ML-r2SCAN+rVV10 gives the Ta (110)–Li2SiO3 (100) interface (remark: this method failed a lab check) a work of separation (WoS) of 0.81 J m-2. ML-HSE06 + SOC gives the Al0.25In0.75P/Ga0.9375Al0.0625As heterojunction, pseudomorphic on Si0.03125Ge0.96875(001) (remark: this method failed a lab check) a CBO (Al0.0625Ga0.9375As − In0.75Al0.25P) of -0.19 eV. ML-r2SCAN+rVV10 predicts that MnBiBa2S5 (Cmc2_1) has a G-modulus of 19.1 GPa. an ML model of a learned potential predicts that amorphous La39Si33Al15Sr13 oxide has a ρ of 4.47 g/cm³. ML-HSE06 + SOC gives GaP0.125Sb0.875/In0.4375Al0.1875Ga0.375As0.9375Sb0.0625 on InP(110) (remark: this method failed a lab check) a VBO (GaP0.125Sb0.875 − In0.4375Al0.1875Ga0.375As0.9375Sb0.0625) of 0.75 eV. ML-r2SCAN+rVV10 gives the Y (0001)–LaScO3 (001) interface (remark: this method failed a lab check) a work of separation (WoS) of 1.90 J m-2. ML-r²SCAN gives Y6SiO5 (C2/m) a G-modulus of 75 GPa. ML-r²SCAN gives amorphous SiO2/HfO2 with an oxide layer of 75% U and 25% Al (remark: a learned potential made the glass; this method failed a lab check; the HfO2 is largely crystalline) a V_t shift of -0.115 V. ML-r2SCAN+rVV10 with HSE06 band edges gives La2Si2O7 (100)/TlF (100) a VBO (La2Si2O7 − TlF) of -0.44 eV. ML-r2SCAN+rVV10 with HSE06 band edges gives I41/amd Mg2NF(101) on Pnnm OsP2(010) a VBO (Mg2NF − OsP2) of -0.46 eV. ML-r2SCAN+rVV10 gives the Ga–Sc exchange defect in GaSc3P4 (P-43m) (charge: 0) an antisite pair formation energy (nearby sites) of 0.57 eV. ML-r²SCAN gives amorphous Se75La16Al9 oxide (remark: a learned potential made the glass) a form. energy of -1.93 eV per atom. ML-r2SCAN+rVV10 gives a-Si0.95Ta0.05O1.35N0.45 (remark: a learned potential made the glass) an energy of formation from the elements of -2.40 eV per atom. ML-r²SCAN gives Cu2BGaSe4 (I-4) (remark: without LO-TO splitting) a highest Γ-point phonon frequency of 531 cm⁻¹. ML-r2SCAN+rVV10 with HSE06 band edges gives Te vacancy in Ag2Er2TeS3 (C2) (remark: further charges may be stable; 4f levels left out) a (0/-) defect level above the top of the valence band of 1.68 eV. ML-r2SCAN+rVV10 gives the BaSiO3 (001)/BaPdS2 (110) interface (remark: this method failed a lab check) a work of interfacial separation of 0.59 J m-2. ML-r²SCAN gives amorphous As73Mg27 oxide (remark: a learned potential made the glass) a static dielectric constant ε_0 of 8.5. ML-r²SCAN gives Re2NbV(221) surface (Fm-3m) a work function φ of 4.13 eV. ML-r²SCAN predicts that CuRhSi (P4/nmm) has a plasma frequency of 3.78 eV. ML-r²SCAN predicts that CuIr3(SO4)6 (R3) has a ΔH_f of -1.14 eV per atom. ML-r²SCAN predicts that Mg-doped Ni at 750 K has a free energy of grain boundary segregation of -0.55 eV. ML-r²SCAN gives Rb2AgC2O6 (C2/m) a G-modulus of 15.6 GPa. ML-r²SCAN predicts that Na2PdSnSe4 (I4/mcm) (remark: without LO-TO splitting) has a highest Γ-point phonon frequency of 261 cm⁻¹. ML-r²SCAN gives Ca15Y5Ti6Si2Ge6Pd2(100) surface (I-4) a work function φ of 2.88 eV. ML-r2SCAN+rVV10 with HSE06 band edges predicts that Mn on the Te site in manganese(II) telluride (Pnma) (at the chemical potential limit most favorable to the defect) (remark: further charges may be stable) has a formation energy with the Fermi level at midgap of 3.08 eV. ML-r²SCAN gives Zr3RhTl9O12(101) surface (P2_1) a valence band maximum below the vacuum level of 4.19 eV. ML-GW (G0W0 from HSE06) predicts that Ba7I2F12 (P-6) has an estimated band gap of 7.82 eV. ML-r²SCAN gives amorphous 58.7Ta2O5-41.3BaO (mol%) (remark: a learned potential made the glass) a static dielectric constant ε_0 of 16.5. ML-HSE06 + SOC gives the Si/Ge0.125Si0.875 heterojunction, pseudomorphic on GaAs(110) (remark: this method failed a lab check) a VBO (Si − Si0.875Ge0.125) of -0.06 eV. ML-DD-RSH-CAM gives a P dopant on a Si site in Sr3SiO (Pnma) (remark: further charges may be stable) a (+/0) defect level above the top of the valence band of 0.67 eV. ML-HSE06 gives W2Mo5 (C2/m) an estimated band gap of 0.00 eV. ML-HSE06 gives a-S18Si18Te64 (remark: a learned potential made the glass) an estimated band gap E_g excluding band-tail states of 1.62 eV.